compound, space group, functional, remark, predicted least direct gap with spin-orbit coupling [eV]
KSn₂(PO₄)₃, P2₁, ML-HSE06 hybrid DFT, -, 5.78
CsInNiW₂O₉, P2₁, ML-HSE06 hybrid DFT, -, 4.40
Na₂BaCaBr₆, R3, ML-r2SCAN+rVV10, -, 5.08
Ba₂SnTe₄, Ama2, ML-r2SCAN+rVV10, -, 1.19
Rb₃WO₃F₃, R3, ML-r2SCAN meta-GGA, -, 4.97
RaAsH, R3m, ML-r2SCAN+rVV10, -, 1.14
RbHo₂Na₃Te₅, Cmcm, ML-r2SCAN+rVV10, 4f levels left out, 1.79
Al₃SbP₂, Cmc2₁, ML-GW (G0W0@r2SCAN), -, 2.32